Estimates for ideal, clean interfaces

I-42d CdGeAs2(100) on F-43m ZnTe(110) by ML-r2SCAN+rVV10 -> W_sep 0.38 J m⁻²
Ag(100) deposited on SrCuAs(10-10) by ML-r2SCAN+rVV10 (remark: this method failed a lab check: work of separation) -> W_sep 1.2 J m⁻²
Hf5Te4(100) deposited on YSi(010) by ML-r2SCAN+rVV10 -> W_sep 0.74 J m⁻²
Nb2AlC(0001) deposited on Zr5Ge3(0001) by ML-r2SCAN+rVV10 -> W_sep 4.19 J m⁻²
YSe(100) deposited on AgScO2(01-12) by ML-r2SCAN+rVV10 (remark: this method failed a lab check: work of separation) -> W_sep 1.36 J m⁻²
P4/mbm Ta3B2(100) on Fm-3m Cu(110) by ML-r2SCAN+rVV10 -> W_sep 4.35 J m⁻²
TiAl(001) deposited on Bi2GeTe4(0001) by ML-r2SCAN+rVV10 (remark: this method failed a lab check: work of separation) -> W_sep 2.55 J m⁻²
Pnnm Zr2Se(010) on Im-3m Na(110) by ML-r2SCAN+rVV10 -> W_sep 1.01 J m⁻²
Mo3Si(111) deposited on MgCl2(0001) by ML-r2SCAN+rVV10 (remark: this method failed a lab check: work of separation) -> W_sep 0.61 J m⁻²
Hf5Te4(100) deposited on CaCN2(01-12) by ML-r2SCAN+rVV10 (remark: this method failed a lab check: work of separation) -> W_sep 0.74 J m⁻²
Pm-3m Sr3SnO(100) on I4/mmm OsAl2(001) by ML-r2SCAN+rVV10 (remark: this method failed a lab check: work of separation) -> W_sep 1.7 J m⁻²
RuAl(110) deposited on Ti3AlN(100) by ML-r2SCAN+rVV10 -> W_sep 4 J m⁻²
Ti(0001) deposited on MoP(10-11) by ML-r2SCAN+rVV10 -> W_sep 4.85 J m⁻²
Ni2Si(001) deposited on SrF2(110) by ML-r2SCAN+rVV10 (remark: this method failed a lab check: work of separation) -> W_sep 0.72 J m⁻²
BiOCl(001) deposited on FeAs2(010) by ML-r2SCAN+rVV10 -> W_sep 0.21 J m⁻²
W2B(001) deposited on Y3Ge5(011) by ML-r2SCAN+rVV10 -> W_sep 4.17 J m⁻²